A machine-learned model estimated all of the following values to approximate the stated functional; they are not calculations or measurements. Some random noise has been added.

Here the bulk-to-interface segregation energy for arsenic on the Ge sublattice placed at the CoSi$_{2}$ (fluorite type)-on-Ge(110) interface (remark: an idealized interface) is given by surrogate r2SCAN as -1.1 eV.
Using surrogate HSE06, we find that the binding energy for neutral defects (energy released on pairing) for the silicon-nitrogen pair (SiS–NS) in 2H-MoS₂ (P6₃/mmc, hexagonal) is about 0.2 eV.
We report the surrogate HSE06 interstitial trapping energy for a dopant-vacancy complex of composition As3V in diamond-cubic germanium (Fd-3m) with a single nickel interstitial attached (remark: all defects neutral) as 2.8 eV.
Result for Be on Ge's site next to interstitial Pd in diamond-cubic Ge (Fd-3m), surrogate HSE06 level, pair binding energy (isolated defects minus complex) for neutral defects: 1.30 eV.
As for a cluster of two Ga and one B substituted next to a vacancy in Si, the total binding energy (neutral cluster relative to all its separate neutral parts, positive if bound) with surrogate HSE06 comes out at 3.5 eV.
For the work of separation (relaxed separated slabs minus the joined interface, per unit area, with the impurity on its preferred side) for an overlayer of Zr(0001) on TiSi(110) with 2.7 atoms of zirconium per square nanometre at the buried interface (remark: not checked against measurements), the surrogate r2SCAN value is 3.0 J/m².
The surrogate r2SCAN functional places the dopant segregation energy (best interface site relative to the semiconductor interior, negative if the interface is preferred) for indium on a host lattice site at the buried interface of Ru$_{2}$Si (Co2Si type)-covered SiGe(001) (remark: an idealized interface) at about -1.21 eV.
Checked the surrogate HSE06 binding energy E$_{b}$ (neutral defects, positive = bound) for a pair made of a Ca substitutional and a Re substitutional in diamond-cubic Ge (Fd-3m, #227) and got about 1.5 eV.
